At the ML-r2SCAN level, Sn and Ba on each other's sites in Ba3Mg2Sn9 in Immm (charge: 0) shows an energy to exchange two nearby atoms of 1.2 eV.

According to ML-r2SCAN, Ru and Si on each other's sites in Ru3Si in Fm-3m (charge: 0) has an energy to exchange two nearby atoms of 0.7 eV.

At the ML-r2SCAN level, Rh and Si on each other's sites in Er2RhSi3 in P63/mmc (charge: 0) shows an energy to exchange two nearby atoms of 1.5 eV.

At the ML-r2SCAN level, paired V-on-Co and Co-on-V antisites in V$_{3}$Co$_{2}$Nd in P6/mmm, #191 (charge: 0) shows an energy to exchange two nearby atoms of 0.6 eV.